Estimates, from a fitted model

Columns: ML-estimated atomic volume Ω [Å³]; ML-estimated thermal expansion coefficient [10⁻⁶/K]; ML-estimated highest phonon frequency [cm⁻¹]; ML-estimated Debye temperature [kelvin]
ScH8N2F5: 8.5, 23.8, 2681, 400
HoSMo2O8: 15.3, 9.9, 1062, 310
Ce6V4Zn3S4N12: 14.8, 8.8, 759, 400
FeTeBr3O2: 24, 20.4, 698, 160
CuH2Se2O6: 12.4, 18.2, 1842, 290
La10PrSi6Ni2Ge2: 26, 11.5, 294, 250
V2InS4C4: 18.6, 12.0, 1325, 270
Ba2C(NBr)2: 26, 21.1, 1741, 170
SrAgSbS3: 24, 16.1, 314, 220
Rb2Na4Ba2O5: 19.0, 22.2, 419, 280
MnNb3.2V0.8Se8: 21, 11.8, 318, 250
NdO(OH): 12.2, 12.2, 2364, 360
InCu2Si: 15.2, 17.6, 288, 270
LiFe(IO3)4: 14.1, 20.6, 847, 280
CsMnH2CSO6: 13.6, 21.8, 2487, 290
CuAs12P4S12Br0.9Cl0.1 (P31c): 28, 17.7, 562, 190
Ni2Pt: 12.5, 12.0, 263, 350
ZnFeP (Pnma, orthorhombic): 13.2, 12.9, 404, 430
LiNb2PO8: 12.1, 8.6, 1121, 480
K2NiCoF7: 13.8, 17.6, 549, 380
Al1.7Ga0.3O3: 8.8, 6.6, 812, 900
IH5ON: 12.4, 29.8, 3205, 220
NdCdAg2: 22, 18.3, 143, 180
K2ErSeBr9: 33, 37.2, 243, 130